Properties predicted by machine learning for materials that may not exist:

In$_2$PbAs (space group #122), (001) surface plane by ML-r2SCAN+rVV10 => surface energy per unit area 0.54 J/m^2
ThZn (space group #227), (110) surface plane by an ML model of the study of adsorption in HSE06 (starting from r2SCAN's structures) => E$_{ad}$ of H using HSE06 -0.74 eV
TaN(100)/SnO monolayer junction by ML-r2SCAN+rVV10 => ideal work of separation (unrelaxed) 1.64 J/m^2
NiCl(OH) bilayer by ML-r2SCAN+rVV10 (remark: this method failed a lab check) => interfacial work of separation 0.460 J/m^2